{"formula": "Mg2P2O7", "sg": "C2/c, #15", "case": "one phosphorus and one magnesium atom with their lattice sites swapped, charge: 0", "xc": "ML-r2SCAN meta-GGA", "formation energy of a pair of neighbouring anti-site defects [eV]": 5.09}
{"formula": "non-crystalline Ge28Te27Se45 (at.%)", "xc": "ML-r2SCAN meta-GGA", "remark": "a learned potential made the glass", "static dielectric constant ε0": 12.3}
{"formula": "scheelite-type NaLaW2O8", "sg": "I-4, #82", "xc": "ML-DD-r²SCANH", "predicted Eg [eV]": 6.94}
{"formula": "interface between silver(111) and silica(101) (α-cristobalite type)", "xc": "ML-r²SCAN+rVV10", "remark": "this method failed a lab check", "work of separation (WoS) [J/m²]": 0.30}